Estimated by a model fitted to DFT

| formula | theory | work of separation (WoS) [J/m2] |
|---|---|---|
| cubic CdS (110)/orthorhombic Sr2GeSe4 (010) stack | ML-estimated r²SCAN+rVV10 | 0.82 |